Surrogate-model predictions

When rhombohedral PtTe (0001)/cubic NbO (110) is calculated with ML-predicted r2SCAN+rVV10, the separation work is 1.02 J/m².
When C2/c Pd5B2(100) on R-3c NaNO3(10-11) is calculated with ML-predicted r2SCAN+rVV10 (remark: this method failed a lab check: work of separation), the separation work is 0.63 J/m².
When hexagonal CdBr$_{2}$ (0001) [4H polytype]/tetragonal CuInSe$_{2}$ (101) is calculated with ML-predicted r2SCAN+rVV10, the separation work is 0.17 J/m².
We ran ML-predicted r2SCAN+rVV10 on orthorhombic V$_{2}$MoO$_{8}$ (010)/rhombohedral InSe (0001) and found that its separation work is 0.27 J/m².
When orthorhombic ZnGeN$_{2}$ (010)/cubic KF (100) is calculated with ML-predicted r2SCAN+rVV10, the separation work is 0.86 J/m².
When hexagonal ZrNi$_{3}$ (0001)/cubic Ta (111) is calculated with ML-predicted r2SCAN+rVV10, the separation work is 4.26 J/m².
We ran ML-predicted r2SCAN+rVV10 on orthorhombic Pd$_{3}$Te$_{2}$ (110)/cubic Co (111) and found that its separation work is 2.51 J/m².
When hexagonal Nb$_{3}$Se$_{4}$ (10$\bar{1}$0)/trigonal La$_{2}$O$_{2}$S (0001) is calculated with ML-predicted r2SCAN+rVV10 (remark: this method failed a lab check: work of separation), the separation work is 1.06 J/m².
When hexagonal Ti$_{2}$GaC (0001)/cubic Pt (110) is calculated with ML-predicted r2SCAN+rVV10, the separation work is 6.06 J/m².
We ran ML-predicted r2SCAN+rVV10 on cubic VN (100)/cubic Co$_{2}$MnSn (100) and found that its separation work is 4.49 J/m².
When trigonal CaMg$_{2}$N$_{2}$ (0001)/cubic KI (100) is calculated with ML-predicted r2SCAN+rVV10, the separation work is 0.27 J/m².
We ran ML-predicted r2SCAN+rVV10 on trigonal GeO$_{2}$ (10$\bar{1}$0)/SnSe (100) [Pnma] and found that its separation work is 1.02 J/m².